Estimates, from a fitted model

Columns: ML-estimated energy gap [eV]; ML-estimated incompressibility [GPa]; ML-estimated highest optical phonon frequency [wavenumbers]; ML-estimated Debye characteristic temperature [K]
CsO7Se2Ta 4.5 29.6 936 249
CsGd7Te11 1.0 36.1 174 170
HfSiTe4 0.79 28.4 371 176
InN0.976Bi0.024 0.78 130 589 375
K3Ta3Bi4Se8O25 3.5 42.7 829 264
TaCr0.3Cu2.7Se4 2.0 36.9 300 205
Ba2HfSe2S2 1.5 59 335 231
C24H66S6O3Bi3Br17 2.4 10.2 3186 179
P21/c Y2ZnSnO6 4.5 165 671 466
MnBi2CoO6 1.3 111 643 313
Co6Bi3V3SiO20 2.0 86 964 371
Ba0.8Cd0.2S 3.1 47.3 252 232
Ti0.6Si0.4O2 3.6 124 1054 677
Rb2ZrCl3.75I0.25Br2 3.4 13.9 323 154
In2P3S6 2.3 22.3 512 211
AlAs0.85Sn0.15 1.6 68 395 354
P0.9As0.1 0.39 27.4 490 303
Na2Tm2B1.97Ga0.03TeO10 4.1 113 1221 448
Pbca GeSb 0.61 38.4 230 215
LiNbAl2H2O7 4.6 91 1788 606
Fe0.9Au0.1Br3 1.7 13.7 289 139
SmFe2BiS6 0.61 57 358 255
RbLaSnS4 2.8 23.4 369 193
NaSrAs0.97Ta0.03 1.2 38.8 203 270